# Values estimated by a neural network for materials that may not exist (not calculations)

According to ML-r²SCAN, a-ZrO2 with a WSc overlayer (remark: a learned potential made the glass) has an unrelaxed W_ad of 4.40 J/m2. At the ML-r²SCAN level, a-Al2O3 with a crystalline Mo3Ta overlayer (remark: a learned potential made the glass) shows an unrelaxed W_ad of 2.44 J/m2. According to ML-r²SCAN, a-HfSiO4 with a Ti3Ir overlayer (remark: a learned potential made the glass) has an unrelaxed W_ad of 2.82 J/m2. At the ML-r²SCAN level, TaTi on amorphous SiO2 (remark: a learned potential made the glass) shows an unrelaxed W_ad of 3.15 J/m2.